Neural-network predictions (not simulated directly).

Q: What does ML-r2SCAN+rVV10 give for amorphous Si64B27Ni9 oxide (remark: a learned potential made the glass)?
A: The formation energy is -2.8 eV/atom.

Q: What does ML-r2SCAN+U give for La8YCr7O24 (space group P-1)?
A: The predicted bandgap energy is 2.7 eV.

Q: What does ML-r2SCAN meta-GGA give for Mn7CoPt2Rh (space group Pca2_1)?
A: The unscreened plasma frequency is 2.4 eV.

Task: estimate the ML-r2SCAN meta-GGA result for Gd8TaNb7Si8N32 (space group Amm2).
Answer: bulk elastic modulus 192 GPa

Task: estimate the ML-r2SCAN+rVV10 result for Nb3Sb3Te4 (space group I-42m) (absolute temperature 300 K).
Answer: isotopically pure lattice thermal conductivity 10 W/(m K)

Task: estimate the ML-HSE06 with spin–orbit coupling result for In0.4375Ga0.5625As/In0.75Al0.25As on GaSb(110) (remark: this method failed a lab check).
Answer: conduction-band offset (In0.75Al0.25As minus In0.4375Ga0.5625As) 0.3 eV

Task: estimate the ML-r2SCAN+U result for Cs2Ni3PdF12 (space group R-3m).
Answer: conduction-band effective mass 6 m₀

Task: estimate the ML-r2SCAN meta-GGA result for Ni4GaAl2 (space group P-4m2).
Answer: unscreened plasma frequency 5.7 eV